Estimates for ideal, clean interfaces

Calculations on a HoTe(100)/Ca₄As₂O(001) junction with ML-r²SCAN+rVV10 (remark: this method failed a lab check: work of separation) yield a work of separation per unit area of 0.59 J/m2. With ML-r²SCAN+rVV10, we obtain for a Fe(110)/BaCu₄S₃(021) junction (remark: this method failed a lab check: work of separation) a work of separation per unit area of 2.24 J/m2.